None of the values below was calculated or measured; each is a machine-learned estimate of what the named method would yield. Some random noise has been added.

Within surrogate r2SCAN, the solute segregation energy (energy with the dopant at its preferred interface site less that with it in the semiconductor) for an interface between Zr2Si and Ge(111) containing an extra Al atom between lattice sites (remark: an idealized interface) comes to -3.88 eV.
The value we adopt for the surrogate r2SCAN segregation energy (dopant energy at the best interface site minus that inside the semiconductor) of the HfGe2 (C49)/Ge(001) heterointerface hosting B on the Ge sublattice (remark: an idealized interface) is -0.8 eV.
The value we adopt for the surrogate r2SCAN segregation energy (minimum dopant energy over interface sites minus its energy within the semiconductor) of a substitutional Bi atom at the plane of contact between GdSi2 and Ge(111) (remark: an idealized interface) is -1.51 eV.
Going by surrogate r2SCAN, the bulk-to-interface segregation energy for one Fe atom in an interstitial position placed at the CaPb3 (relaxed from COD 5910096)-on-Si(001) interface (remark: an idealized interface) should be -1.7 eV.
We report the surrogate r2SCAN interface segregation energy (lowest-energy interface site minus semiconductor bulk site) for interstitial Zr located at the Ge(001)/Pb boundary (remark: an idealized interface) as -1.91 eV.
The surrogate r2SCAN functional places the interface segregation energy (referenced to the dopant inside the semiconductor, negative if the best interface site attracts it) for one Zr atom in an interstitial position at the interface of Si(111) with an overlayer of IrGa (relaxed from COD 1523837) (remark: an idealized interface) at -2.5 eV.
Estimated bulk-to-interface transfer energy (dopant energy at the best interface site minus that in the semiconductor) for an interface between V3B2 and Si(111) containing the Sb_Si substitutional defect (remark: an idealized interface) (surrogate r2SCAN): -1.08 eV.
According to surrogate r2SCAN, the interface segregation energy for Se at a site normally held by Ge at the interface that Ge(110) forms with ZrPt3 (remark: an idealized interface) equals -1.86 eV.
The interfacial segregation energy for Ag at an interstitial site at the plane of contact between TaPt2 and Si(001) (remark: an idealized interface), according to surrogate r2SCAN, is about -2.2 eV.
Surrogate r2SCAN predicts the segregation energy for an interstitial B atom at the Si(001) face beneath a layer of Pt2Ge (remark: an idealized interface) to be about -3.0 eV.
The entry for Sb at a site normally held by Si at the plane of contact between Zr5Te4 and Si(110) (remark: an idealized interface) records the surrogate r2SCAN segregation energy per dopant atom as -1.07 eV.
Based on surrogate r2SCAN, the bulk-to-interface transfer energy (dopant energy at the best interface site minus that in the semiconductor) for an interface between LaPt5 (relaxed from COD 1523073) and Ge(111) containing the Te-on-Ge substitution (remark: an idealized interface) is estimated at -2.0 eV.
As for one Nb atom in an interstitial position at the plane of contact between Ga and Si(110) (remark: an idealized interface), the interfacial segregation energy (energy at the preferred interface site, taking the semiconductor interior as zero) with surrogate r2SCAN comes out at about -2.8 eV.
Surrogate r2SCAN predicts the dopant segregation energy (positive if the dopant prefers the semiconductor interior to every interface site) for the Ni_i defect at the interface of Ti2In5 (relaxed from COD 7222709) on Si(001) (remark: an idealized interface) to be -1.23 eV.
Surrogate r2SCAN | Pt2Sn3 on Si(111) with N on a host lattice site at the interface (remark: an idealized interface) | best-site segregation energy | -1.4 eV
Using surrogate r2SCAN, we find that the segregation energy (energy change on moving the dopant from inside the semiconductor to its most stable interface site) for an extra Nb atom between lattice sites placed at the W-on-Si(111) interface (remark: an idealized interface) is about -2.0 eV.
